Surrogate-model predictions for possibly hypothetical materials (not calculations)

formula	method	remark	Young's modulus [GPa]
amorphous La22.1Zr5.4P4.4Hf4.4O63.7	ML-r²SCAN+rVV10	a learned potential made the glass	88
amorphous Zr65Ti35	ML-DFT (r2SCAN)	a learned potential made the glass; the modulus is about 15% above a fully relaxed glass's	68
amorphous SiN0.515 (mass density 2.742 g cm⁻³)	ML-r²SCAN+rVV10	a learned potential made the glass	178
amorphous Hf24.1Zr5.1Al3.7Si1O66	ML-r²SCAN+rVV10	a learned potential made the glass	148
amorphous In34.4Bi5.6O60	ML-r²SCAN+rVV10	a learned potential made the glass	93
amorphous TiWTaSi (atomic ratio Ti:W:Ta:Si = 24:19:9:48)	ML-DFT (r2SCAN)	a learned potential made the glass; the modulus is about 15% above a fully relaxed glass's	187
amorphous Si28.3Zn7.5O64.2	ML-r²SCAN+rVV10	a learned potential made the glass	61
non-crystalline Sr–Te–S (12 at.% Sr, 40 at.% Te and 48 at.% S)	ML-r²SCAN+rVV10	a learned potential made the glass	20
CoNiP glass (atomic ratio Co:Ni:P = 48:27:25)	ML-DFT (r2SCAN)	a learned potential made the glass; the modulus is about 15% above a fully relaxed glass's	150
amorphous GeTeSe (atomic ratio Ge:Te:Se = 42:40:18)	ML-r²SCAN+rVV10	a learned potential made the glass	25
amorphous Si23.4Ba14.9O61.7	ML-r²SCAN+rVV10	a learned potential made the glass	53
amorphous Ni58Ba42	ML-DFT (r2SCAN)	a learned potential made the glass; the modulus is about 15% above a fully relaxed glass's	25
amorphous Ti31.5Zn2.7O65.8	ML-r²SCAN+rVV10	a learned potential made the glass	122
amorphous InSiSe (atomic ratio In:Si:Se = 12:38:50)	ML-r²SCAN+rVV10	a learned potential made the glass	31
amorphous Nb–Ge–O–N (28.8 at.% Nb, 9.1 at.% Ge, 5.6 at.% O and 56.5 at.% N)	ML-r²SCAN+rVV10	a learned potential made the glass	133
amorphous Sb21In9Ge61Te9	ML-r²SCAN+rVV10	a learned potential made the glass	54